SnMn₄Se₈ [R-3m, #166] by ML-r2SCAN => P(EF) 98 %